# Learned estimates of DFT results for possibly hypothetical materials

YSbS4 (P2_1/c) was studied in ML-r²SCAN, where its ε_elec from r2SCAN equals 7.14.
Within ML-HSE06, on the structure from r2SCAN, YPaO4 (I41/amd) is found to have an optical dielectric constant ε_∞ calculated with HSE06 of 4.66.
Within ML-r²SCAN, TlSrAsS4 (P21/m) is found to have an ε_elec from r2SCAN of 5.29.
Mg2YH7 (P4_12_12) was studied in ML-HSE, where its optical dielectric constant equals 5.02.
Ni3SbO4(AsO4) (C2/m) was studied in ML-r2SCAN+U and HSE06, where its optical dielectric constant equals 3.78.
Within ML-HSE, CaY2F8 (C2/m) is found to have an optical dielectric constant of 2.29.
Within ML-HSEsol, Cu2B2O3S (Pmn21) is found to have an optical dielectric constant of 4.53.
Al3AsS3 (P6_3mc) was studied in ML-r²SCAN, where its ε_elec from r2SCAN equals 5.48.
FeGa3K3CsO8 (P4/mmm) was studied in ML-HSE, where its optical dielectric constant equals 3.00.
LaBiMg6O9 (P21/m) was studied in ML-r2SCAN and HSE06, where its optical dielectric constant equals 3.91.
Within ML-r²SCAN, KYSe2 (I41/amd) is found to have an ε_elec from r2SCAN of 5.07.
Zn2AlLa6BO14 (P6_3) was studied in ML-r2SCAN and HSE06, where its optical dielectric constant equals 3.76.
In2CaSiS6 (P1) was studied in ML-r²SCAN, where its optical dielectric constant equals 5.16.
LiCa4La3O9 (Ama2) was studied in ML-r²SCAN, where its optical dielectric constant equals 3.96.
Within ML-r²SCAN, Tl2SbF5 (P2_1/c) is found to have an ε_elec from r2SCAN of 3.28.
Within ML-r²SCAN, kesterite SnCdAg2S4 is found to have an ε_elec from r2SCAN of 6.86.